triclinic LaAs6Si4 (space group P-1, triclinic) by ML-PBEsol => electron-phonon resistivity at 300 K 78 μΩ cm
orthorhombic Pd4Pt5 (space group C222_1, orthorhombic) by ML-PBEsol => electron-phonon resistivity at 300 K 18.4 μΩ cm
tetragonal ZrTe4 (space group P4/mcc, tetragonal) by ML-r2SCAN => electron-phonon resistivity at 300 K 84 μΩ cm
Mn5Se2 (space group C2/c) by ML-r2SCAN => electron-phonon resistivity at 300 K 158 μΩ cm
monoclinic Rh8Fe3Ca3 (space group C2, monoclinic) by ML-PBEsol + spin-orbit coupling => electron-phonon resistivity at 300 K 68 μΩ cm
rhombohedral Zn3Al3Nd2 (space group R-3m, rhombohedral) by ML-PBEsol => electron-phonon resistivity at 300 K 30.8 μΩ cm
tetragonal V2LaGe2 (space group I4/mmm, tetragonal) by ML-r2SCAN => electron-phonon resistivity at 300 K 45.8 μΩ cm
tetragonal Ti8Al (space group I4/mmm, tetragonal) by ML-PBEsol => electron-phonon resistivity at 300 K 116 μΩ cm
tetragonal In2Pd4La (space group I4/mmm, tetragonal) by ML-r2SCAN => electron-phonon resistivity at 300 K 18.0 μΩ cm
rhombohedral Zn3OsTi3HfSb4 (space group R3m, rhombohedral) by ML-r2SCAN => electron-phonon resistivity at 300 K 98 μΩ cm
orthorhombic SnHfFe2N (space group Cmcm, orthorhombic) by ML-r2SCAN => electron-phonon resistivity at 300 K 63 μΩ cm
Ti4ZnN2 (space group Cmcm) by ML-r2SCAN => electron-phonon resistivity at 300 K 31.8 μΩ cm